Estimates, from a fitted model

# ML-estimated formation enthalpy [eV/atom]; ML-estimated Young's modulus [GPa]; ML-estimated average volume per atom [Å^3]
Eu9Ta4Cl3O22 -3.3 150 14.09
CaLa3 -0.04 32 39.0
BiCN2 0.32 59 15.69
Zr3Bi -0.45 110 23.2
Sr(HS)2 -1.1 27 20.2
Sm0.4Tb1.6Si2O7 -3.6 160 12.81
ZnHClO -1.4 40 14.73
SrS3O10 -1.8 34 13.70
NaW3 0.29 220 16.98
Na3LiGa4S6O26 -1.9 90 11.43
V0.41Mo0.59B -0.67 531 9.75
KZrICl8 -1.4 16 29.4
MoSeO5 -1.5 56 14.14
Rb3AlN2 -0.42 35 22.7
Te3.8842Pd0.3378C (R-3m, rhombohedral) 0.29 27 29.4
MgPt2 -0.60 170 15.86
SrGa -0.45 46 31.4
CeSi2O6 (C2/m) -3.3 130 13.13
Ti2Se5 (Pnma, orthorhombic) -1.1 58 21.3
InCl3 -1.4 20 26.5
BaH4O3 -1.6 43 10.61
TiNi8 -0.22 220 11.27
Ba0.55Sr0.45I2 -2.0 24 42.4
Sc2Mn -0.15 79 20.3